{"compound": "Sc5S6", "space_group": "C2/m", "method": "ML-r²SCAN+rVV10", "shear modulus [GPa]": 61}
{"compound": "AlGaAs (Al content 25%)/ZnMgSe (Zn content 87.5%) heterojunction, coherently strained to (001)-oriented GaP", "method": "ML-HSE06 + SOC", "remark": "this method failed a lab check", "hole barrier from the first layer into the second [eV]": 0.94}
{"compound": "Pt21Ni33Mn2Sc4", "space_group": "P3m1", "system": "(11-20) facet", "method": "ML-RPBE", "adsorption energy of H by RPBE [eV]": -0.59}
{"compound": "Mg14FeVO16", "space_group": "Pmmm", "method": "ML-DFT-HSE06", "electronic permittivity": 3.23}
{"compound": "amorphous Ga26As22S52", "method": "ML-r²SCAN+D3", "remark": "a learned potential made the glass", "estimated gap without tail states [eV]": 1.94}
{"compound": "amorphous Al0.5Si0.31Y0.19O1.204N0.301", "method": "ML-DFT-r2SCAN", "remark": "a learned potential made the glass", "estimated gap with tail states [eV]": 3.58}
{"compound": "Ba2AsOF6", "space_group": "Cc", "method": "ML-r²SCAN+U and HSE06", "electronic permittivity": 2.45}
{"compound": "CsKSe", "space_group": "P3m1", "method": "ML-r²SCAN+rVV10", "mean electron mass [electron masses]": 0.32}
{"compound": "Al2Cu10Sr", "space_group": "Immm", "method": "ML-DFT-r2SCAN", "energy of formation [eV per atom]": -0.10}
{"compound": "CaO(110) covered by Pd(001)", "method": "ML-r²SCAN+rVV10 with HSE06 band edges", "electron barrier [eV]": 2.76}
{"compound": "Cu2Sn", "space_group": "Pnnm", "system": "(210) surface", "method": "ML-DFT-PBEsol", "work function [eV]": 4.53}
{"compound": "amorphous Ge33In20Te47", "method": "ML-r²SCAN+rVV10", "remark": "a learned potential made the glass", "density [g/cm³]": 5.71}
{"compound": "hexagonal C(0001)/tetragonal Si3Ge(112) [diamond structure (110)] Schottky contact", "method": "ML-r²SCAN+rVV10 with HSE06 band edges", "remark": "this method failed a lab check", "electron barrier [eV]": 0.47}
{"compound": "Sc8CN2", "space_group": "C2/m", "system": "(001) facet", "method": "ML-DFT-r2SCAN", "work function [eV]": 3.72}
{"compound": "Mg2SiO4(100) covered by Cu3Au(111)", "method": "ML-r²SCAN+rVV10 with HSE06 band edges", "electron barrier [eV]": 3.68}
{"compound": "monolayer BiOBr supported on As(0001)", "method": "ML-r²SCAN+rVV10 with HSE06 band edges", "remark": "this method failed a lab check", "electron barrier [eV]": -0.14}
{"compound": "ZrAu2OSe4", "space_group": "P21/m", "method": "ML-r²SCAN and r²SCAN+rVV10", "electronic permittivity": 12.1}
{"compound": "Sr2SeS", "space_group": "R-3m", "method": "ML-r²SCAN+rVV10", "shear modulus [GPa]": 33.1}
{"compound": "SrZr0.75Hf0.25O3/BaSnO3 heterojunction, coherently strained to (001)-oriented BaHf0.25Sn0.75O3", "method": "an ML model of a dielectric-dependent hybrid + SOC", "remark": "this method failed a lab check", "hole barrier from the first layer into the second [eV]": 0.02}
{"compound": "MgO(110) covered by Pb(111)", "method": "ML-r²SCAN+rVV10 with HSE06 band edges", "electron barrier [eV]": 3.06}
{"compound": "Rh6Cr5Si", "space_group": "Immm", "method": "ML-DFT-r2SCAN", "plasma frequency [eV]": 2.67}
{"compound": "Mn", "space_group": "P4132", "system": "isolated Ge solute atom", "method": "ML-DFT-r2SCAN", "heat of solution from its element [eV]": -0.59}
{"compound": "Ba8Ca", "space_group": "R-3", "method": "ML-DFT-r2SCAN", "plasma frequency [eV]": 1.36}
{"compound": "amorphous Ge17Ga8Te75", "method": "ML-r²SCAN+D3", "remark": "a learned potential made the glass", "estimated gap without tail states [eV]": 0.93}
{"compound": "Pt3Rh/Al2O3 stack", "method": "ML-DFT-r2SCAN", "remark": "a learned potential made the glass", "unrelaxed work of separation [J/m²]": 1.23}
{"compound": "amorphous 31.6HfO2–31.6ZrO2–13La2O3–23.7TiO2 (mol%)", "method": "ML-DFT-r2SCAN", "remark": "a learned potential made the glass", "static dielectric constant": 23.2}
{"compound": "CrN4", "space_group": "P-1", "method": "ML-DFT-r2SCAN", "remark": "without LO-TO splitting", "top optical phonon [cm⁻¹]": 2276}
{"compound": "Cu2PbO4", "space_group": "I41/a", "method": "ML-DFT-r2SCAN", "static permittivity": 19.3}
{"compound": "amorphous Mo85W15", "method": "ML-DFT-r2SCAN", "remark": "a learned potential made the glass", "formation energy [eV/atom]": 0.36}
{"compound": "Pd2ScGe", "space_group": "Fm-3m", "method": "ML-DFT-r2SCAN", "bulk modulus [GPa]": 142}
{"compound": "amorphous As43Sb7Se46S4", "method": "ML-r²SCAN+D3", "remark": "a learned potential made the glass", "estimated gap without tail states [eV]": 1.61}
{"compound": "defect chalcopyrite Al2HgTe4", "system": "Si atom occupying an Al lattice site (SiAl)", "method": "ML-r²SCAN+rVV10 with HSE06 band edges", "remark": "further charges may be stable", "transition level above valence band (0/-1) [eV]": 1.67}